ferroelectric orthorhombic ZrO2, vanadium substitutional on Zr by an ML model of the study of a defect (r2SCAN, against HSE06's band edges) (remark: further charges may be stable) -> ΔHf of the defect at EF = E_VBM + Eg/2 in its most favorable growth limit 1.05 eV
In3Ga2F9 in R-3c, F vacancy, in the growth that favours it most by ML-r2SCAN with HSE06 band edges (remark: further charges may be stable) -> formation energy with the Fermi level at midgap 0.94 eV
Mg2TeSe in R3m, Cl on Se's site by an ML model of the study of a defect (r2SCAN+rVV10, against HSE06's band edges, with one trapped carrier's self-interaction removed) (remark: further charges may be stable) -> ΔHf of the defect at EF = E_VBM + Eg/2 in its most favorable growth limit 0.22 eV
RaY6V4O20 in P-1, Y vacancy, in the growth that favours it most by ML-r2SCAN with HSE06 band edges (remark: further charges may be stable) -> formation energy with the Fermi level at midgap 3.52 eV
barium strontium oxide (BaSr3O4) in Cmmm, Nd substitutional on Ba (NdBa), optimal growth conditions for forming the defect by ML-r2SCAN with HSE06 band edges (remark: further charges may be stable) -> formation energy with the Fermi level at midgap -1.80 eV
titanium oxide (TiO2) in R-3m, Y in an interstitial position (Y_{i}) by an ML model of the study of a defect (r2SCAN+rVV10, against HSE06's band edges) (remark: further charges may be stable) -> ΔHf of the defect at EF = E_VBM + Eg/2 in its most favorable growth limit -1.77 eV
barium zirconium oxide (Ba2ZrO4) in I4/mmm, H in an interstitial position (H_{i}) by an ML model of the study of a defect (r2SCAN, against HSE06's band edges) (remark: further charges may be stable) -> ΔHf of the defect at EF = E_VBM + Eg/2 in its most favorable growth limit 0.65 eV
magnesium molybdenum nitride (Mg3MoN4) in Pmn2_1, Mo vacancy (VMo), optimal growth conditions for forming the defect by ML-r2SCAN with HSE06 band edges (remark: further charges may be stable) -> formation energy with the Fermi level at midgap 6.81 eV